Estimates, from a fitted model

ML-estimated bulk modulus K [GPa]:
Sr0.9Sn0.1ClF (P4/nmm, #129), 52
MnRh0.1N0.9, 153
La1.6Sc0.4O3, 131
Sc0.84Hf0.16F3.3, 72
TmMn5O9, 176
Y0.8Ho0.2B4, 179
OMnCrF6, 24.4
MgIr3N, 247
Y0.42Zr0.58, 63
Sb4N3, 47.3
MgNi2Ge2O7, 174
EuBiO3, 109
Zn0.74Fe0.18Mg0.02Ni0.06Al1.99O4, 212
Sr2TmNbO6, 145
MoRh, 268
Sm0.01Nd0.99N (Fm-3m, #225), 148
Gd3Zn2O7, 132
VCdSe3 (R-3, #148), 51
R-3m K1.6Na0.4MgC2O6, 56
Eu(NiSb3)4, 81
Al0.8Co6.32W0.8448S0.0352, 207
Te2Pt0.6O0.4 (P-3m1, #164), 50
Mn0.75SiRh0.25, 169
TaCoO3, 191